Estimated by a model fitted to DFT

Task: estimate the ML-HSE06 result for Si(Hf)–W(Hf) in HfO2 (No. 29) (remark: shallow levels aren't counted).
Answer: (−/2−) thermodynamic transition level above the valence band edge 4.97 eV